compound & space group & system & theory & formation energy [eV] \\
\hline
VSiO(PO$_4$)$_2$ & P4/ncc & neutral silicon vacancy defect ($\mathrm{Va_{Si}}$), Si-rich chemical potentials & ML-r2SCAN+U & 12.5 \\
BaTa$_2$N$_4$ (barium tantalum nitride) & Pnma & neutral nitrogen vacancy defect ($\mathrm{v_{N}}$), N-rich chemical potentials & ML-r2SCAN & 2.6 \\
CaGe2O5 & Cmce & neutral Ge vacancy, Ge-rich & ML-r2SCAN & 8.6 \\
intermetallic CoSn & P6/mmm & neutral cobalt vacancy defect ($\mathrm{v_{Co}}$), Co-rich chemical potentials & ML-r2SCAN & 0.3 \\